# Predictions of a model fitted to DFT for possibly hypothetical materials

ML-r2SCAN gives Ag with Bi in solid solution (750 K) a free energy of segregation to grain boundaries of -0.31 eV. ML-r2SCAN gives Ag with Mg in solid solution (650 K) a free energy of segregation to grain boundaries of -0.13 eV. ML-r2SCAN predicts that Ti with Li in solid solution (800 K) has a free energy of segregation to grain boundaries of -0.15 eV. ML-r2SCAN predicts that Pt with La in solid solution (550 K) has a free energy of segregation to grain boundaries of -1.41 eV. ML-r2SCAN gives Cu with F in solid solution (850 K) a free energy of segregation to grain boundaries of -0.90 eV. ML-r2SCAN predicts that Ru with In in solid solution (800 K) has a free energy of segregation to grain boundaries of -0.73 eV. ML-r2SCAN gives Cu with In in solid solution (900 K) a free energy of segregation to grain boundaries of -0.54 eV. ML-r2SCAN predicts that W with B in solid solution (500 K) has a free energy of segregation to grain boundaries of -3.41 eV. ML-r2SCAN gives H in Ru at 700 K a free energy of segregation to grain boundaries of -0.49 eV. ML-r2SCAN gives Ag with Br in solid solution (700 K) a free energy of segregation to grain boundaries of -0.51 eV. ML-r2SCAN predicts that Zr in Ag at 500 K has a free energy of segregation to grain boundaries of -0.16 eV. ML-r2SCAN predicts that I in Rh at 600 K has a free energy of segregation to grain boundaries of -1.32 eV. ML-r2SCAN gives Ir with Be in solid solution (600 K) a free energy of segregation to grain boundaries of -0.68 eV. ML-r2SCAN gives Mo with Be in solid solution (550 K) a free energy of segregation to grain boundaries of -1.36 eV. ML-r2SCAN gives Cu with Bi in solid solution (850 K) a free energy of segregation to grain boundaries of -1.01 eV. ML-r2SCAN predicts that Al with Li in solid solution (850 K) has a free energy of segregation to grain boundaries of -0.20 eV. ML-r2SCAN gives Li in Ru at 900 K a free energy of segregation to grain boundaries of -0.49 eV. ML-r2SCAN gives Pt with W in solid solution (650 K) a free energy of segregation to grain boundaries of -0.03 eV. ML-r2SCAN predicts that Ni with F in solid solution (650 K) has a free energy of segregation to grain boundaries of -1.45 eV. ML-r2SCAN gives Cu with P in solid solution (700 K) a free energy of segregation to grain boundaries of -0.85 eV. ML-r2SCAN predicts that Pt with Tc in solid solution (500 K) has a free energy of segregation to grain boundaries of 0.01 eV. ML-r2SCAN predicts that Mo with Ba in solid solution (850 K) has a free energy of segregation to grain boundaries of -2.50 eV. ML-r2SCAN gives Pd with Y in solid solution (600 K) a free energy of segregation to grain boundaries of -0.44 eV. ML-r2SCAN gives Ni with Mn in solid solution (550 K) a free energy of segregation to grain boundaries of -0.21 eV. ML-r2SCAN predicts that Rh with Ru in solid solution (600 K) has a free energy of segregation to grain boundaries of -0.10 eV. ML-r2SCAN predicts that Cr in Cu at 650 K has a free energy of segregation to grain boundaries of -0.30 eV. ML-r2SCAN predicts that Al with As in solid solution (450 K) has a free energy of segregation to grain boundaries of -0.50 eV. ML-r2SCAN predicts that Ag with Se in solid solution (450 K) has a free energy of segregation to grain boundaries of -0.35 eV. ML-r2SCAN predicts that Ti with Pt in solid solution (600 K) has a free energy of segregation to grain boundaries of -0.42 eV. ML-r2SCAN predicts that Pd with Na in solid solution (400 K) has a free energy of segregation to grain boundaries of -0.30 eV. ML-r2SCAN predicts that As in Cu at 450 K has a free energy of segregation to grain boundaries of -0.63 eV. ML-r2SCAN gives Cu with O in solid solution (700 K) a free energy of segregation to grain boundaries of -0.82 eV.